Machine-learning estimates, not calculations

At the surrogate r2SCAN+rVV10 level, Al(111) [Fm-3m]/Pd₃P₂S₈(0001) [P-3m1] (remark: this method failed a lab check: work of separation) shows a work of separation W_sep of 0.38 J/m².
According to surrogate r2SCAN+rVV10, Sb(0001) deposited on TiSi-terminated Mn5Si3-structured Ti₅Si₃(10−11) (remark: this method has passed no lab check, and failed one on pairs that react) has a work of separation W_sep of 1.55 J/m².
According to surrogate r2SCAN+rVV10, PtCoO₂(01-12) [R-3m]/AgAlO₂(10-10) [P6₃/mmc] (remark: this method failed a lab check: work of separation) has a work of separation W_sep of 1.67 J/m².
According to surrogate r2SCAN+rVV10, ThP(100) [Fm-3m]/PbSe(110) [Fm-3m] (remark: this method failed a lab check: work of separation) has a work of separation W_sep of 1.08 J/m².
According to surrogate r2SCAN+rVV10, MgMoO₄(110) [C2/m]/CaZn₂P₂(0001) [P-3m1] has a work of separation W_sep of 0.45 J/m².
According to surrogate r2SCAN+rVV10, R-3m Ba3V2O8(01-12) on F-43m SiGe(110) has a work of separation W_sep of 0.89 J/m².
According to surrogate r2SCAN+rVV10, Nb₃Ge(110) [Pm-3n]/InAs(110) [F-43m] (remark: this method failed a lab check: work of separation) has a work of separation W_sep of 2.79 J/m².
According to surrogate r2SCAN+rVV10, BeSe(110) [F-43m]/ErAuSn(110) [F-43m] has a work of separation W_sep of 1.03 J/m².
According to surrogate r2SCAN+rVV10, AgCuS(100) [Cmcm]/Cu₂CdSiSe₄(010) [Pmn2₁] has a work of separation W_sep of 0.46 J/m².
According to surrogate r2SCAN+rVV10, Fd-3m ZrMo2(110) on Cmcm NiB(111) has a work of separation W_sep of 4.42 J/m².
According to surrogate r2SCAN+rVV10, Fe(100) [Im-3m]/LaPt₂(110) [Fd-3m] has a work of separation W_sep of 2.6 J/m².
According to surrogate r2SCAN+rVV10, P-3m1 TiTe2(0001) on Fm-3m BaF2(111) (remark: this method failed a lab check: work of separation) has a work of separation W_sep of 0.22 J/m².
At the surrogate r2SCAN+rVV10 level, HoRh(110) [Pm-3m]/Al₂O₃(0001) [R-3c] (remark: this method failed a lab check: work of separation) shows a work of separation W_sep of 2.12 J/m².
At the surrogate r2SCAN+rVV10 level, Pm-3m LaSn3(100) on P63/mmc WSe2(0001) (remark: this method failed a lab check: work of separation) shows a work of separation W_sep of 0.72 J/m².
According to surrogate r2SCAN+rVV10, Ca(111) deposited on Ti-terminated 211 MAX-structured Ti₂AlN(0001) (remark: this method has passed no lab check, and failed one on pairs that react) has a work of separation W_sep of 2.41 J/m².
According to surrogate r2SCAN+rVV10, TaN(100) [Fm-3m]/Ge₂Sb₂Te₅(0001) [P-3m1] (remark: this method failed a lab check: work of separation) has a work of separation W_sep of 0.84 J/m².
According to surrogate r2SCAN+rVV10, HfS₃(001) [P2₁/m]/BaSnF₆(11-20) [R-3] has a work of separation W_sep of 0.26 J/m².
At the surrogate r2SCAN+rVV10 level, Pd₃Te₂(110) [Cmcm]/Ca₂Sn(001) [Pnma] (remark: this method failed a lab check: work of separation) shows a work of separation W_sep of 1.81 J/m².
According to surrogate r2SCAN+rVV10, Ba₅Nb₄O₁₅(0001) [P-3m1]/FeSe₂(001) [Pnnm] has a work of separation W_sep of 0.53 J/m².
At the surrogate r2SCAN+rVV10 level, V₃B₂(100) [P4/mbm]/V₈N(100) [P4₂/mnm] shows a work of separation W_sep of 6.11 J/m².
At the surrogate r2SCAN+rVV10 level, Bi(0001) deposited on rock salt-structured VN(001) (remark: this method has passed no lab check, and failed one on pairs that react) shows a work of separation W_sep of 0.73 J/m².
According to surrogate r2SCAN+rVV10, Nb₄O₅(100) [P4₂/nmc]/CsHgF₃(100) [Pm-3m] (remark: this method failed a lab check: work of separation) has a work of separation W_sep of 4.33 J/m².
According to surrogate r2SCAN+rVV10, LaPb₃(110) [Pm-3m]/La₂O₂Te(101) [I4/mmm] (remark: this method failed a lab check: work of separation) has a work of separation W_sep of 0.97 J/m².
According to surrogate r2SCAN+rVV10, BAs(110) [F-43m]/MgAl₂Se₄(0001) [R-3m] has a work of separation W_sep of 0.27 J/m².
According to surrogate r2SCAN+rVV10, HgPo(110) [Fm-3m]/Ti₅Si₃(10-10) [P6₃/mcm] has a work of separation W_sep of 2.57 J/m².
According to surrogate r2SCAN+rVV10, SrZnO₂(001) [Pnma]/BaSiO₃(001) [P2₁2₁2₁] has a work of separation W_sep of 1.33 J/m².
At the surrogate r2SCAN+rVV10 level, Ca(111) deposited on spinel-structured MgGa₂O₄(001) (remark: this method failed a lab check: a work of adhesion's change between two substrates) shows a work of separation W_sep of 1.48 J/m².
At the surrogate r2SCAN+rVV10 level, Au(001) on HfO2(101) (tetragonal zirconia structure) (remark: this method failed a lab check: a work of adhesion's change between two substrates) shows a work of separation W_sep of 0.82 J/m².
According to surrogate r2SCAN+rVV10, NiAl(111) [Pm-3m]/TiSi₂(010) [Cmcm] has a work of separation W_sep of 4.03 J/m².
At the surrogate r2SCAN+rVV10 level, Fm-3m TbAs(100) on P-4m2 AlGaAs2(001) [zincblende (100)] (remark: this method failed a lab check: work of separation) shows a work of separation W_sep of 1.11 J/m².
At the surrogate r2SCAN+rVV10 level, Ca(111) deposited on SiO₂(111) (α-cristobalite type) (remark: this method failed a lab check: a work of adhesion's change between two substrates) shows a work of separation W_sep of 1.81 J/m².
At the surrogate r2SCAN+rVV10 level, PmPo(100) [Fm-3m]/CaF₂(111) [Fm-3m] (remark: this method failed a lab check: work of separation) shows a work of separation W_sep of 0.42 J/m².